Neural-network predictions for materials that may not exist (not simulated directly):

| formula | space group | system | theory | ionisation energy [eV] |
|---|---|---|---|---|
| monoclinic Cs2SO4 (cesium sulfate) | C2/m | (20-1)-oriented surface | ML-r²SCAN+rVV10 | 4.95 |
| (051)-oriented orthorhombic NbFBr3 surface | Immm | - | ML-r²SCAN+rVV10 | 6.52 |
| K2BaZrMo4O16 | C2/m | (131) surface | ML-r²SCAN+rVV10 | 7.37 |
| CaLa2WO7 | P21/c | (100) surface | ML-DFT (r2SCAN) | 4.94 |